Rough figures, taken from calculations and perturbed at random

alpha-quartz silica (P3221), substitutional N impurity at the O site neighboring a substitutional S impurity at the O site by approximate HSE06 hybrid DFT (remark: the host may rearrange around N_O–S_O(+2)) -> trap level Et − Ev (+/2+) 1.17 eV
InGaZnO4 (IGZO) (P2/m), substitutional Li impurity at the Zn site neighboring antisite Zn on the Ga sublattice, an ordered alloy by approximate HSE06 hybrid DFT -> E_bind (neutral defects, positive means attraction) 0.02 eV
Si (silicon), diffusion of interstitial Ge, net charge 0 by approximate r2SCAN meta-GGA -> migration barrier in all three dimensions 0.56 eV
wurtzite GaN (P63mc), O on N's site next to Si on Ga's site by approximate HSE06 hybrid DFT -> E_bind ((O_N–Si_Ga)²⁺ from O_N⁺ + Si_Ga⁺, positive means attraction) -0.69 eV
β-gallium oxide (C2/m), diffusion of interstitial K, singly positive by approximate r2SCAN meta-GGA -> barrier to migration in the [0 1 0] direction 0.14 eV
monoclinic hafnium oxide (P21/c), substitutional In impurity at the Hf site neighboring the H interstitial by approximate HSE06 hybrid DFT -> trap level Et − Ev (0/+) 0.22 eV
θ-Al2O3 (C2/m), Hf on Al's site next to interstitial H by approximate HSE06 hybrid DFT -> trap level Et − Ev (-/0) 6.78 eV
2H-tungsten disulfide (P63/mmc), substitutional Mo impurity at the W site neighboring the H interstitial by approximate HSE06 hybrid DFT -> E_bind (neutral defects, positive means attraction) 0.01 eV
alpha-quartz germanium dioxide (P3121), substitutional B impurity at the Ge site by approximate HSE06 hybrid DFT (remark: the host may rearrange around B_Ge(+1)) -> trap level Et − Ev (0/+) 0.45 eV
ZnSe (zinc selenide), diffusion of interstitial Ca, doubly positive by approximate r2SCAN meta-GGA -> migration barrier in all three dimensions 1.41 eV
AlN (aluminum nitride), diffusion of interstitial Cr, triply positive, unpaired electrons: 3 by approximate r2SCAN meta-GGA -> migration energy in the (0 0 1) plane 2.31 eV
2H-tungsten diselenide, substitutional Cl impurity at the Se site neighboring a substitutional Ta impurity at the W site by approximate HSE06 hybrid DFT -> E_bind (EF at the CBM, positive means attraction) 0.73 eV